| Crystal | Space group | System | Functional | Remark | Result |
|---|---|---|---|---|---|
| Sn-terminated CaSnO3(010) covered by Mo(110) | - | - | ML-r2SCAN+rVV10 | this method failed a lab check | ideal work of separation 3.14 J m⁻² |
| CsAgPtF6 | P312 | - | ML-r2SCAN and HSE06 | - | ion-clamped dielectric constant 2.25 |
| Si12H15F3N4O2Sn | P-1 | - | ML-r2SCAN+rVV10 | - | electron effective mass 2.70 m_e |
| Mn4Ru3PtAs4 | Pm | (10-1) surface plane | an ML model of the study of adsorption in HSE06+D4 (starting from r2SCAN's structures) | - | HSE06-D4 Ead of H -0.67 eV |
| ZnCaSe2 | R-3m | - | ML-r2SCAN, quasi-harmonic to first order | - | αV/3 at room temperature (r2SCAN) 18.1 10⁻⁶/K |
| YH2/Ge(111) interface | - | - | ML-r2SCAN with HSE06 band edges | this method failed a lab check | electron Schottky barrier 0.40 eV |
| CsYCrCl6 | C2 | - | ML-HSE06 | - | estimated bandgap 3.49 eV |
| rubidium fluoride (RbF) | Fm-3m | - | ML-r2SCAN0 | - | enthalpy of formation -2.87 eV/atom |
| double-layer TaSe3 | - | - | ML-r2SCAN+rVV10 | this method failed a lab check | W_sep 0.381 J m⁻² |
| amorphous ZrO2/crystalline Sc3Zr interface, with 4.5 O/nm² at the interface | - | - | ML-r²SCAN | a learned potential made the glass | unrelaxed W_sep 4.48 J m⁻² |
| Li4YPaGe2Se8 | P212121 | (011) surface plane, from the bulk band edges | ML-HSE06 | - | ionization potential (IP) 5.38 eV |
| MgCr5B2 | Immm | - | ML-r²SCAN | - | plasma frequency 2.42 eV |
| Cu3Mg2AsO6 | R-3c | - | ML-r²SCAN | - | G-modulus 62 GPa |
| HfZrCuZn | P4/mmm | - | ML-r²SCAN | - | enthalpy of formation -0.16 eV/atom |
| Hg2Mg2ZnSe5 | I-4m2 | (112) surface plane, from the bulk band edges | ML-HSE06 | - | ionization potential (IP) 6.10 eV |
| NiSb on ZnO(0001) | - | - | ML-r²SCAN | - | specific interfacial energy 1.18 J m⁻² |